Calculated results with some random noise added

* hafnon, HfSiO4, Ti-on-Hf substitution next to the Y_Hf substitutional defect: approximate HSE06 +1/0 thermodynamic level (from VBM) 0.31 eV